# Properties predicted by machine learning for real and hypothetical materials (not simulated directly)

Crystal, Space group, System, Theory, Energy to exchange two nearby atoms [eV]
BiCuOSe, P4/nmm, "Bi and Cu on each other's sites, charge: 0", ML-r2SCAN, 3.30
monoclinic KCoIrS3, P21/m, "Co and K on each other's sites, charge: 0", ML-r2SCAN, 3.13
orthorhombic Fe13Ni3, Amm2, "Fe and Ni on each other's sites, charge: 0", ML-r2SCAN, -0.10
monoclinic Y5Si2S12, C2/m, "Si and Y on each other's sites, charge: 0", ML-r2SCAN, 2.27
cubic Ca2CoSbO6, Fm-3m, "Co and Sb on each other's sites, charge: 0", ML-r2SCAN, 1.44
monoclinic C4H2O4N2, P21/c, "H and O on each other's sites, charge: 0", ML-r²SCAN+rVV10, 1.59
triclinic GaPSeS3, P1, "Se and Ga on each other's sites, charge: 0", ML-r2SCAN, 3.37
monoclinic lanthanum tantalate, P21/c, "La and Ta on each other's sites, charge: 0", ML-r2SCAN, 3.23
monoclinic Ca2P2Se6, P21/c, "P and Se on each other's sites, charge: 0", ML-r²SCAN+rVV10, 3.55
monoclinic barium germanate, P21/c, "Ge and Ba on each other's sites, charge: 0", ML-r2SCAN, 5.09
cubic Al2HfSn, Fm-3m, "Hf and Sn on each other's sites, charge: 0", ML-r2SCAN, 1.42
monoclinic ordered Mg2.5Zn0.5Ti2VN6, C2/m, "Mg and Zn on each other's sites, charge: 0", ML-r2SCAN, -0.42